Estimated by a model fitted to DFT

{"compound": "4H-silicon carbide", "system": "indium–cobalt defect pair (In_C–Co_i)", "method": "estimated HSE06", "remark": "shallow levels aren't counted", "charge-state transition level (3+/2+) referenced to the VBM [eV]": 0.1}